{"compound": "Cu2Mo2Te5", "space_group": "P3, #143", "method": "ML-r2SCAN", "Drude plasma energy ħΩ_p [eV]": 1.1}
{"compound": "Ba7SrMg4Ag8Se8O8", "space_group": "I4/mmm, #139", "method": "ML-r2SCAN", "hole mass [m_0]": 0.8}
{"compound": "BaIn2P2", "space_group": "P63/mmc, #194", "system": "T/K = 300", "method": "ML-r2SCAN", "phonon thermal conductivity of the isotopically pure crystal [W m-1 K-1]": 7}
{"compound": "YCdGe", "space_group": "P4/nmm, #129", "method": "ML-r2SCAN", "formation energy from the elements [eV per atom]": -0.6}
{"compound": "film of Ag(100) (Fm-3m) on AuSn(10-11) (P63/mmc)", "method": "ML-r2SCAN+rVV10", "remark": "this method failed a lab check", "work of separation W_sep [J/m^2]": 1.9}
{"compound": "SbAsO5", "space_group": "Pc, #7", "system": "O vacancy hopping, ion charge: -2, path: the easiest", "method": "ML-r2SCAN on a learned potential's paths", "migration energy barrier [eV]": 1.2}
{"compound": "O2V5Pt5", "space_group": "C2/m, #12", "method": "ML-r2SCAN", "Drude plasma energy ħΩ_p [eV]": 2.1}
{"compound": "TcHg11As24", "space_group": "C222, #21", "method": "ML-r2SCANh", "estimated band-gap energy [eV]": 0.1}
{"compound": "MnCaBr4", "space_group": "C2/m, #12", "method": "ML-r2SCAN+U+rVV10", "hole mass [m_0]": 1.9}
{"compound": "V5W5Mo2", "space_group": "C2/m, #12", "method": "ML-r2SCAN", "formation energy from the elements [eV per atom]": -0.1}
{"compound": "Zr", "space_group": "P63/mmc", "system": "dilute Ga solute", "method": "ML-r2SCAN", "solution energy relative to the elemental solute [eV]": -0.9}
{"compound": "B28C3", "space_group": "P1", "system": "N on C's site", "method": "ML-DD-RSH-CAM", "remark": "further charges may be stable", "(0/−1) charge transition level above the VBM [eV]": 2.4}